Surrogate-model predictions for materials that may not exist (not first-principles results).

With ML-HSE06 + spin-orbit coupling, we obtain for the junction between GaAs1−xPx (x = 0.1875) and InxGa1−xAs (x = 0.5) (substrate: InP(001)) (remark: this method failed a lab check) an Ec(In0.5Ga0.5As) - Ec(GaAs0.8125P0.1875) of -0.30 eV. With ML-HSE06 + spin-orbit coupling, we obtain for the junction between CdS1−xSex (x = 0.5) and CdSe1−xTex (x = 0.3125) (substrate: InAs(110)) (remark: this method failed a lab check) an Ec(CdSe0.6875Te0.3125) - Ec(CdS0.5Se0.5) of 0.20 eV. With ML-HSE06 + spin-orbit coupling, we obtain for the junction between InxAl1−xAs (x = 0.6875) and InAs (substrate: InP(001)) (remark: this method failed a lab check) an Ec(InAs) - Ec(In0.6875Al0.3125As) of -0.44 eV. With ML-HSE06 + spin-orbit coupling, we obtain for the junction between AlxGa1−xAs (x = 0.25) and GaAs1−xPx (x = 0.4375) (substrate: GaAs0.375P0.625(001)) (remark: this method failed a lab check) an Ec(GaAs0.5625P0.4375) - Ec(Al0.25Ga0.75As) of 0.10 eV.